* orthorhombic RuGa2(111) covered by AuCu3-type TmIn3(100): ML-r2SCAN+rVV10 with HSE06 band edges (remark: this method failed a lab check; 4f levels left out) Φ_Bn 0.82 eV
* rhombohedral CdCl2(0001) covered by γ′-Cu3Al(001), lattice match 2: ML-r2SCAN+rVV10 with HSE06 band edges (remark: this method failed a lab check) Φ_Bn 0.51 eV
* hexagonal BaAgSb(0001) covered by cubic Ir(111): ML-r2SCAN+rVV10 with HSE06 band edges (remark: this method failed a lab check) Φ_Bn 0.85 eV
* P42/mnm MoO2(100) on P4/nmm SnO(001): ML-r2SCAN+rVV10 with HSE06 band edges (remark: this method failed a lab check) Φ_Bn 0.29 eV
* cubic RuSi(110) covered by AlB2-type ThNi2(10-10): ML-r2SCAN+rVV10 with HSE06 band edges (remark: this method failed a lab check) Φ_Bn 0.44 eV
* P4/nmm TaMoN(001) on P-3m1 La2O2S(0001): ML-r2SCAN+rVV10 with HSE06 band edges (remark: this method failed a lab check) Φ_Bn 0.67 eV
* cubic AgCl(100) covered by α-Pt2Si(100): ML-r2SCAN+rVV10 with HSE06 band edges (remark: this method failed a lab check) Φ_Bn 1.47 eV
* P-6m2 MoC(10-10) on P42/nmc ZrO2(001): ML-r2SCAN+rVV10 with HSE06 band edges (remark: this method failed a lab check) Φ_Bn 1.68 eV
* rhombohedral Al4C3(0001) covered by orthorhombic NbB(111): ML-r2SCAN+rVV10 with HSE06 band edges (remark: this method failed a lab check) Φ_Bn 0.75 eV
* orthorhombic YF3(010) covered by orthorhombic Cu2SnTe3(101): ML-r2SCAN+rVV10 with HSE06 band edges (remark: this method failed a lab check) Φ_Bn 3.90 eV
* Cmcm CrB(010) on Cm AlGa3N4(010) [wurtzite (11-20)]: ML-r2SCAN+rVV10 with HSE06 band edges (remark: this method failed a lab check) Φ_Bn 1.37 eV
* cubic ZnS(110) covered by monoclinic TaAs2(10-1): ML-r2SCAN+rVV10 with HSE06 band edges (remark: this method failed a lab check) Φ_Bn 1.74 eV